Estimates, from a fitted model

compound | ML-estimated longitudinal wave velocity [m/s]
Sr3Cr2Si3O12: 7316
CMo: 8741
SbCu0.8Ba6.2O12: 4584
Cu2.94Ag0.06AsSe4: 4102
cubic Ni4Sb4.62Sn7.38 [Im-3]: 4174
intermetallic Pr0.5La0.5: 2711
scandium silver sulfide (ScAgS2): 4832
europium cobalt nickel arsenide (EuCoNiAs2): 3924